compound & symmetry & system & method & activation barrier for hopping [eV] \\
\hline
trigonal LaCoMoO6 & P312 & La vacancy hopping, ion charge: 3, path: the easiest & ML-r²SCAN+U on a learned potential's paths & 2.48 \\
trigonal Ag6Mo2O7ClF3 & P3m1 & diffusion of interstitial F, ion charge: -1, path: the easiest & ML-HSE06 on a learned potential's paths & 0.32 \\
cubic V4Ni2C & Fd-3m & C vacancy hopping, path: the easiest & ML-r²SCAN on a learned potential's paths & 3.40 \\
monoclinic Au8GeSb2 & C2/m & Ge vacancy hopping, path: the easiest & ML-r²SCAN on a learned potential's paths & 1.05 \\
tetragonal ordered CuIn0.5Ga0.5Te2 & I-42m & diffusion of interstitial Cu, ion charge: 1, path: the easiest & ML-r²SCAN+rVV10 on a learned potential's paths & 0.18 \\
Ni16OS15 & P-1 & O migration by the vacancy mechanism, charge: 2, path: the easiest & ML-r²SCAN on a learned potential's paths & 1.98 \\
Sm2Te3 & R-3m & Te migration by the vacancy mechanism, charge: -2, path: the easiest & ML-HSE06 on a learned potential's paths & 1.36 \\
orthorhombic Mg3O2Se & Cmc2_1 & diffusion of interstitial O, path: the easiest & ML-r²SCAN on a learned potential's paths & 0.87 \\
Ba2SnO4 & I4/mmm & Ba migration by the vacancy mechanism, charge: 2, path: the easiest & ML-r²SCAN on a learned potential's paths & 1.76 \\
monoclinic MgIn2SiN4 & P2_1/m & In vacancy hopping, ion charge: 3, path: the easiest & ML-r²SCAN on a learned potential's paths & 1.47 \\
orthorhombic BaSrAs2O7 & Pnma & Sr vacancy hopping, ion charge: 2, path: the easiest & ML-r²SCAN on a learned potential's paths & 1.52 \\
CdInSbTe & R3m & Te migration by the interstitial mechanism, path: the easiest & ML-HSE06 on a learned potential's paths & 0.39 \\
Zr3Pd12Zn & P4/mmm & Pd migration by the vacancy mechanism, path: the easiest & ML-r²SCAN on a learned potential's paths & 1.07 \\
monoclinic SrLaMoTcO6 & Pc & Sr vacancy hopping, ion charge: 3, path: the easiest & ML-r²SCAN on a learned potential's paths & 2.73 \\
orthorhombic Sn2S3 (tin sesquisulfide) & Pnma & S vacancy hopping, ion charge: -2, path: the easiest & ML-HSE06 on a learned potential's paths & 0.75 \\
triclinic Na7In3Se8 & P-1 & In vacancy hopping, ion charge: 2, path: the easiest & ML-HSE06 on a learned potential's paths & 0.87 \\